Estimates, from a fitted model

# ML-estimated formation energy [eV atom⁻¹]; ML-estimated modulus of rigidity [GPa]; ML-estimated Debye temperature [kelvins]; ML-estimated bulk modulus K [gigapascals]
K5Ce3Cd2F18, -3.54 21.7 298 48.9
Hf3N2, -1.63 132 391 223
Ga2Sn2O7, -2.04 88 519 202